Machine-learning estimates, not calculations

{"compound": "monoclinic HfO2", "system": "Sn on the Hf sublattice paired with As on the Hf sublattice at nearest-neighbour distance", "method": "surrogate HSE06", "remark": "shallow levels aren't counted", "-3/-5 thermodynamic level (from VBM) [eV]": 5.19}